Sr₂CrN₃ [#2], O_N center, at the allowed chemical potentials that minimize its formation energy by ML-r²SCAN with HSE06 band edges (remark: further charges may be stable) => defect formation energy at the valence band maximum (q = 0) 0.65 eV